AlSi₂₃C₂₃N(101̄1) slab (space group P3); ML-r²SCAN+rVV10; ionization potential (IP): 5.26 eV
Sc₃Ga₅ (space group Cmmm); ML-r2SCAN; predicted energy gap: 0.00 eV
Sr₄CaHfZnO₈ (space group Cmcm), neutral oxygen-site vacancy (V(O)), O-rich; ML-r2SCAN; E_form: 5.52 eV
a-Se₅₃Si₂₄Te₂₃; ML-r²SCAN+D3 (remark: a learned potential made the glass); energy of formation: -0.23 eV atom⁻¹
LiRuF6 (space group R-3), Li on F's site; ML-HSE06 (remark: further charges may be stable); donor level (+/0) above Ev: 2.26 eV
Pm-3m Sc3InN(100) on Fm-3m ScN(100); ML-r²SCAN+rVV10 (remark: this method failed a lab check); work of interfacial separation: 1.89 J m⁻²
Mg2Pd3Ga (space group Immm), neutral Pd vacancy, Pd-rich; ML-r2SCAN; E_form: 1.52 eV
Sr₃Sc₂O₆ (space group I4/mmm); ML-r2SCAN (remark: without LO-TO splitting); highest Γ-point phonon frequency: 675 cm^-1